Surrogate-model predictions

NdZn(110) (Pm-3m)/Mo3B2(201) (P4/mbm) junction by ML-predicted r2SCAN+rVV10 -> work of separation 3.39 J/m²
Cmcm Pd3S(001) on Pnma GeSe(001) by ML-predicted r2SCAN+rVV10 (remark: this method failed a lab check: work of separation) -> work of separation 1.41 J/m²
Ta2C(0001) (P-3m1)/Ti3O(10-10) (P-31c) junction by ML-predicted r2SCAN+rVV10 -> work of separation 4.22 J/m²
Ta2C(10-10) (P-3m1)/SrCaSi(101) (Pnma) junction by ML-predicted r2SCAN+rVV10 (remark: this method failed a lab check: work of separation) -> work of separation 2.55 J/m²
Na2O(110) (Fm-3m)/LaAlO3(10-14) (R-3c) junction by ML-predicted r2SCAN+rVV10 -> work of separation 1.24 J/m²
Ba2ZrS4(001) (I4/mmm)/Pd3P2S8(0001) (P-3m1) junction by ML-predicted r2SCAN+rVV10 -> work of separation 0.17 J/m²
LaPd3(110) (Pm-3m)/SrPd5(10-10) (P6/mmm) junction by ML-predicted r2SCAN+rVV10 -> work of separation 3.2 J/m²
Sr(111) on Pb-ended PbTiO3(100) (tetragonal perovskite structure) by ML-predicted r2SCAN+rVV10 (remark: this method failed a lab check: a work of adhesion's change between two substrates) -> work of separation 1.02 J/m²